ML-r²SCAN with HSE06 band edges gives CdTe(001) with an Ag₃Sb overlayer (remark: this method failed a lab check) an electron injection barrier of 0.42 eV.
ML-r2SCAN predicts that the (4 1 1) facet of tetragonal Ag₃B₃S₂O₄ (I4/mmm, #139) has an IP of 5.53 eV.
ML-r²SCAN+rVV10 gives monolayer ZrNCl in contact with Ni(110) an unrelaxed work of separation W_sep of 0.72 J/m².
an ML model of a dielectric-dependent hybrid + spin-orbit coupling predicts that β-Al0.5In0.25Ga1.25O3/β-Al1.5In0.5O3 on β-Al1.25In0.25Ga0.5O3(001) (remark: this method failed a lab check) has a valence-band edge of the first layer above that of the second layer of 0.31 eV.
ML-r2SCAN predicts that the (001) surface of NiPt15Si8 (I-4m2) has a hydrogen adsorption energy calculated with the r²SCAN functional of -0.47 eV.
ML-HSE06 predicts that monoclinic Al₂Cu₁₂MoO₁₁ (Pc, #7) has an estimated Eg of 1.19 eV.
ML-r2SCAN gives orthorhombic Y₂NbO₅ (Cmmm, #65) (at 300 K) a kL (no isotope scattering) of 8.9 W/m·K.
ML-r2SCAN gives trigonal NaLiMnSe₂ (P3m1, #156) an estimated Eg of 2.26 eV.